Estimates from a network trained on simulations (not calculations):

ML-r2SCAN+rVV10 run on Ge₁₆Se₇₃Te₁₁ glass (remark: a learned potential made the glass) finished: Young's modulus = 13.7 GPa
ML-r2SCAN+rVV10 run on amorphous Bi55Nb45 oxide (remark: a learned potential made the glass) finished: Young's modulus = 57 GPa
ML-r2SCAN+rVV10 run on HfSiOxNy glass (Hf:Si = 82:18, O:N = 93:7) (remark: a learned potential made the glass) finished: Young's modulus = 138 GPa
ML-r2SCAN+rVV10 run on As₆Ga₁₇Ge₈Se₆₉ glass (remark: a learned potential made the glass) finished: Young's modulus = 19.8 GPa